Estimates, from a fitted model

For each compound: ML-estimated bandgap [eV]; ML-estimated formation enthalpy [eV/at.]; ML-estimated thermal conductivity [W/m·K]
Sn0.39Pb0.61S = 0.88 -0.52 0.56
Rb6TeI4 = 3.67 -1.55 0.79
Cd3.92Mn0.08As2Br3 = 1.93 -0.61 0.9
Si6P = 1.10 -0.10 21
Bi1.97Ni0.03S3 = 1.18 -0.30 0.79
Cs4FeCl6 = 3.34 -1.99 0.64
Sr2Ni0.1Zn0.9TeO6 = 4.09 -2.34 2.4
Co(ClO3)2 = 4.61 -0.32 2.3
Sr6Sc6TeS14 = 2.24 -2.28 1.6
Cu1.536Fe0.384O0.96N0.12 = 1.87 -0.68 2.2
CaLiAl0.12Ga2.88S6 = 3.53 -1.32 1.5
MnSbS1.4Se0.6Br = 1.67 -0.69 1.0
SnS1.65Se0.35 = 1.93 -0.52 3.4
Ba2CuO2Br2 = 2.02 -2.28 2.5
NaS5Y3 [Pbam] = 2.81 -2.24 2.0
Y2Pd2O7 = 1.48 -2.17 5.9
Cd0.3Ca0.7O = 4.14 -2.70 6.0
Ca2InBiTe5 = 1.04 -0.94 0.60
MnSiTe0.3O2.7 = 4.15 -2.54 2.4
AgAl0.1Ga0.9O2 = 2.62 -1.53 4.2
GdAlSn2Te5 = 0.62 -0.73 0.61
Cs0.1K0.9I = 5.83 -1.70 1.6
Cs0.99Rb0.01Cl = 8.14 -2.31 0.9
Sn0.87Ge0.13S = 1.25 -0.48 0.8